Properties predicted by machine learning for possibly hypothetical materials

compound & space group & case & functional & remark & result \\
\hline
V$_{6}$Ti$_{6}$N$_{11}$ & #12 & - & ML-PBEsol & - & estimated band gap 0.00 eV \\
Nb$_{3}$Pt(110) on YNi$_{2}$(111) & - & - & ML-r2SCAN+rVV10 & this method failed a lab check & interface separation energy 4.23 J m-2 \\
ZnTe2 & Pa-3 & - & ML-r2SCAN & without LO-TO splitting & maximum zone-center phonon frequency (no LO-TO splitting) 181 1/cm \\
(001)-oriented Ag$_{6}$BaGe$_{2}$ surface & #123 & - & ML-r2SCAN+rVV10 & - & vacuum work function 1.99 eV \\
crystalline Ti$_{3}$Ta electrode on a-ZrO$_{2}$ & - & - & ML-r2SCAN & a learned potential made the glass; this method failed a lab check & metal gate effective work function 3.61 eV \\
GaAs$_{0.3125}$P$_{0.5}$Sb$_{0.1875}$–HgZnS (Hg content 12.5%) heterointerface on a (001) Zn$_{0.875}$Cd$_{0.125}$S substrate & - & - & ML-HSE06+SOC & this method failed a lab check & band offset VBM(GaAs$_{0.3125}$P$_{0.5}$Sb$_{0.1875}$) − VBM(Hg$_{0.125}$Zn$_{0.875}$S) 1.61 eV \\
pentavanadium trisilicide on an AlGaN$_{2}$(10$\bar{1}$0) substrate & - & - & ML-r2SCAN with HSE06 band edges & this method failed a lab check & electron barrier height 1.66 eV \\
LaLuO3/Ba0.5Sr0.5ZrO3 on YInO3(001) & - & - & an ML model of a dielectric-dependent hybrid+SOC & this method failed a lab check & band offset CBM(Ba$_{0.5}$Sr$_{0.5}$ZrO$_{3}$) − CBM(LaLuO$_{3}$) -1.90 eV \\
(10$\bar{1}$)-oriented SnNpRb$_{2}$Te$_{4}$ surface & #10 & from the bulk band edges & ML-r2SCAN+rVV10 & - & valence band maximum below the vacuum level 3.98 eV \\
(102)-oriented ordered W$_{0.5}$Mo$_{0.5}$Pt$_{2}$ surface & #47 & - & an ML model of the study of adsorption in HSE06 (starting from r2SCAN's structures) & - & chlorine adsorption energy calculated with the HSE06 hybrid functional -1.66 eV \\
InBS$_{3}$ & #155 & - & ML-r2SCAN+rVV10 & - & estimated band gap 1.58 eV \\
SnCs$_{2}$Te$_{3}$ & #61 & migration of the cesium interstitial, ion charge: 2, path: the easiest & ML-r2SCAN+rVV10 on a learned potential's paths & - & diffusion barrier 0.19 eV \\
Si$_{0.8125}$Ge$_{0.15625}$Sn$_{0.03125}$–InAlAs (In content 6.25%) heterointerface on a (001) Si$_{0.25}$Ge$_{0.75}$ substrate & - & - & ML-HSE06+SOC & this method failed a lab check & band offset VBM(Si$_{0.8125}$Ge$_{0.15625}$Sn$_{0.03125}$) − VBM(In$_{0.0625}$Al$_{0.9375}$As) 0.46 eV \\
(102)-oriented Ga$_{2}$Cd$_{2}$Sr surface & #139 & - & ML-r2SCAN & - & surface energy γ 0.83 J m-2 \\
Sc$_{2}$Hf$_{4}$CsN$_{7}$ & #166 & - & ML-r2SCAN & - & estimated band gap 0.00 eV \\
Cs2Rb4LaGd2F15 & I4/m & - & ML-HSE06 & - & estimated band gap 8.24 eV \\
Sr5Ga6O14 & P21/c & Co on Ga's site, in the growth that favours it most & ML-r2SCAN with HSE06 band edges & further charges may be stable & formation energy (E$_{F}$ = E$_{g}$/2) 0.45 eV \\
VTiLaN$_{4}$ & #82 & - & ML-r2SCAN & - & formation enthalpy -1.40 eV atom⁻¹ \\
amorphous 34.2La$_{2}$O$_{3}$-36.2ZrO$_{2}$-29.5TiO$_{2}$ (mol%) & - & - & ML-r2SCAN+rVV10 & a learned potential made the glass & mass density (ρ) 5.63 g/cc \\
amorphous 86.4TeO$_{2}$-13.6In$_{2}$O$_{3}$ (mol%) & - & - & ML-r2SCAN with HSE06's shift & a learned potential made the glass; this method failed a lab check & estimated band gap energy by the Tauc method 3.65 eV \\
zirconium(0001) on top of wolframite-type zinc tungstate (010) & - & - & ML-r2SCAN+rVV10 with HSE06 band edges & - & electron barrier height 0.47 eV \\
lead(001) on top of silicon nitride (0001) (β-silicon nitride type) & - & - & ML-r2SCAN+rVV10 & this method failed a lab check & work of interfacial separation per unit area 0.63 J m-2 \\
Ga4Sn3Bi2Au3 & P4/mmm & Bi and Au on each other's sites, charge: 0 & ML-r2SCAN & - & formation energy of a pair of neighbouring anti-site defects 0.67 eV \\
La$_{2}$Ba$_{2}$O$_{5}$ & #63 & - & ML-r2SCAN & - & estimated band gap 3.17 eV \\
Ba3Cu2Mg9 & Immm & - & ML-r2SCAN & - & estimated band gap 0.00 eV \\
ZrTi12 & Im-3 & - & ML-PBEsol+SOC & - & room-temperature resistivity 114 micro-ohm cm \\
AuAg$_{2}$Ni$_{3}$La$_{8}$ & #146 & - & ML-r2SCAN & - & bulk elastic modulus 45.1 GPa \\
ZrO2 & C2/m & interstitial Zr, in the growth that favours it most & ML-r2SCAN with HSE06 band edges & further charges may be stable & formation energy (E$_{F}$ = E$_{g}$/2) -2.01 eV \\
In$_{0.1875}$Ga$_{0.8125}$As$_{0.25}$Sb$_{0.75}$–germanium heterointerface on a (001) InSb substrate & - & - & ML-HSE06+SOC & this method failed a lab check & band offset VBM(In$_{0.1875}$Ga$_{0.8125}$As$_{0.25}$Sb$_{0.75}$) − VBM(Ge) -0.30 eV \\
Na2RbGdCl6 & R-3 & (10-11) surface & ML-r2SCAN & - & valence band maximum below the vacuum level 6.96 eV \\
a-Pr$_{0.8}$Sn$_{0.2}$O$_{0.85}$C$_{0.37}$/gallium nitride heterojunction & - & - & ML-r2SCAN with hybrid band edges & a learned potential made the glass; this method failed a lab check; 4f levels left out & conduction-band offset ΔE$_{c}$ (Pr$_{0.8}$Sn$_{0.2}$O$_{0.85}$C$_{0.37}$ relative to GaN) 0.64 eV \\
MgTm3Co & P2/m & - & ML-r2SCAN & 4f levels left out & estimated band gap 0.00 eV \\